monoclinic Ge1 Hf1 O5 Sr1 [C2/c]
functional: ML-r2SCAN
ε(0): 17.9

orthorhombic Co1 O8 Sn1 Ta2 [Cmcm]
functional: ML-r²SCAN+U and HSE06
ε(0): 33.5